Estimates for ideal, clean interfaces

## cubic GeTe(100) with a tetragonal AgIn₅Se₈(001) overlayer
estimated r2SCAN+rVV10 results
work of separation per unit area: 0.43 J m⁻²

## β-ThCl₄(101) with an α-Ga(111) overlayer
estimated r2SCAN+rVV10 results
remark: this method failed a lab check: work of separation
work of separation per unit area: 0.35 J m⁻²

## ζ-Fe2N-type W₂C(010) with a L12 NbRh₃(110) overlayer
estimated r2SCAN+rVV10 results
work of separation per unit area: 5.05 J m⁻²

## rhombohedral KErS₂(10-14) with a trigonal AlPO₄(10-10) overlayer
estimated r2SCAN+rVV10 results
work of separation per unit area: 0.56 J m⁻²